Estimated by a model fitted to DFT

Calculations on trigonal La2O3(01-11)/AlNbO4(001) with ML-estimated r²SCAN+rVV10 yield a work of separation of 1.2 J/m².
With ML-estimated r²SCAN+rVV10, we obtain for Bi(0001)/corundum-type In2O3(11−20) (remark: this method failed a lab check: a work of adhesion's change between two substrates) a work of separation of 0.5 J/m².
With ML-estimated r²SCAN+rVV10, we obtain for cubic CdSe(110)/PtGeSe(100) a work of separation of 0.8 J/m².
With ML-estimated r²SCAN+rVV10, we obtain for Pm-3m HoMg(100) on I4/mcm Ir3Si(001) a work of separation of 4.7 J/m².